Estimated by a model fitted to DFT

ML-r²SCAN+rVV10 predicts that the LuRh2(111) [Fd-3m]/SrSb2O6(11-20) [P-31m] interface (remark: this method failed a lab check: work of separation) has a work of separation of 3.96 J/m².
ML-r²SCAN+rVV10 gives the Ti3InN(100) [Pm-3m]/CaHBr(001) [P4/nmm] interface (remark: this method failed a lab check: work of separation) a work of separation of 0.32 J/m².
ML-r²SCAN+rVV10 gives the YMg(110) [Pm-3m]/NaYS2(10-14) [R-3m] interface (remark: this method failed a lab check: work of separation) a work of separation of 0.94 J/m².
ML-r²SCAN+rVV10 gives the Ag(111) [Fm-3m]/K2PtS2(011) [Immm] interface (remark: this method failed a lab check: work of separation) a work of separation of 0.57 J/m².
ML-r²SCAN+rVV10 gives the Co2FeAl(110) [Fm-3m]/VFeSb(100) [F-43m] interface (remark: this method failed a lab check: work of separation) a work of separation of 2.81 J/m².
ML-r²SCAN+rVV10 gives the NbN(10-10) [P-6m2]/TiSi2(111) [Fddd] interface a work of separation of 1.65 J/m².
ML-r²SCAN+rVV10 predicts that Pnma ThS2(100) on P4/nmm LaOBr(001) has a work of separation of 0.23 J/m².
ML-r²SCAN+rVV10 gives the Ni3Se2(10-11) [R32]/LaOBr(001) [P4/nmm] interface (remark: this method failed a lab check: work of separation) a work of separation of 0.61 J/m².
ML-r²SCAN+rVV10 gives P4/mmm TiAl(001) on P63/mmc Hf(10-10) a work of separation of 3.95 J/m².
ML-r²SCAN+rVV10 gives P-3m1 TiSe2(0001) on I4/mmm Na2HgO2(110) (remark: this method failed a lab check: work of separation) a work of separation of 0.3 J/m².
ML-r²SCAN+rVV10 gives the BaBiO3(001) [C2/m]/V2O5(001) [P2_1/m] interface a work of separation of 0.68 J/m².
ML-r²SCAN+rVV10 gives the ZrN(100) [Fm-3m]/PbI2(0001) [P6_3mc] interface (remark: this method failed a lab check: work of separation) a work of separation of 0.52 J/m².
ML-r²SCAN+rVV10 predicts that the SrHg(111) [Pm-3m]/In(001) [I4/mmm] interface has a work of separation of 1.53 J/m².
ML-r²SCAN+rVV10 gives the Sc3InN(110) [Pm-3m]/Ir3Ge7(110) [Im-3m] interface a work of separation of 2.98 J/m².
ML-r²SCAN+rVV10 predicts that the Pd2Si(10-10) [P-62m]/Bi2Se3(0001) [R-3m] interface (remark: this method failed a lab check: work of separation) has a work of separation of 0.82 J/m².
ML-r²SCAN+rVV10 gives the LuVO4(110) [I4_1/amd]/PtS(110) [P4_2/mmc] interface a work of separation of 0.58 J/m².
ML-r²SCAN+rVV10 gives Fm-3m Co(100) on Pm-3m NdHg(110) a work of separation of 2.9 J/m².
ML-r²SCAN+rVV10 gives the Ta2Te3(20-1) [C2/m]/CaCN2(01-12) [R-3m] interface (remark: this method failed a lab check: work of separation) a work of separation of 0.31 J/m².
ML-r²SCAN+rVV10 predicts that Pnma PtGe(001) on C2/m As2Te3(001) (remark: this method failed a lab check: work of separation) has a work of separation of 0.79 J/m².
ML-r²SCAN+rVV10 predicts that the Hf(0001) [P6_3/mmc]/Ta2Ni(110) [I4/mcm] interface has a work of separation of 4.64 J/m².
ML-r²SCAN+rVV10 predicts that Fm-3m YH2(111) on Pnnm RuSb2(110) (remark: this method failed a lab check: work of separation) has a work of separation of 1.42 J/m².
ML-r²SCAN+rVV10 predicts that the MnIr(112) [P4/mmm]/Ta6S(10-1) [C2/c] interface has a work of separation of 4.15 J/m².
ML-r²SCAN+rVV10 predicts that Fm-3m TaC(100) on Pa-3 MgSe2(100) (remark: this method failed a lab check: work of separation) has a work of separation of 0.9 J/m².
ML-r²SCAN+rVV10 predicts that the IrO2(100) [P4_2/mnm]/CdTe(100) [F-43m] interface (remark: this method failed a lab check: work of separation) has a work of separation of 1.27 J/m².
ML-r²SCAN+rVV10 gives the YbIn(100) [Pm-3m]/K2S(111) [Fm-3m] interface (remark: this method failed a lab check: work of separation) a work of separation of 0.58 J/m².
ML-r²SCAN+rVV10 predicts that the CoSi2(110) [Fm-3m]/Tc(10-10) [P6_3/mmc] interface has a work of separation of 4.64 J/m².
ML-r²SCAN+rVV10 gives P4/nmm BaZrN2(001) on P4mm BaTiO3(100) a work of separation of 2.94 J/m².
ML-r²SCAN+rVV10 gives P6/mmm YSi2(10-11) on P21/c La2Si2O7(011) (remark: this method failed a lab check: work of separation) a work of separation of 0.85 J/m².
ML-r²SCAN+rVV10 gives the Mo(100) [Im-3m]/Hf5Ge3(10-10) [P6_3/mcm] interface a work of separation of 4.86 J/m².
ML-r²SCAN+rVV10 gives Pmmn Ag3Sn(001) on Pmn21 Cu2ZnSiS4(110) (remark: this method failed a lab check: work of separation) a work of separation of 0.52 J/m².
ML-r²SCAN+rVV10 gives the SiO2(110) [I-42d]/BaF2(111) [Fm-3m] interface a work of separation of 1.5 J/m².
ML-r²SCAN+rVV10 predicts that the TaC(100) [Fm-3m]/RbDyS2(11-20) [R-3m] interface (remark: this method failed a lab check: work of separation) has a work of separation of 0.89 J/m².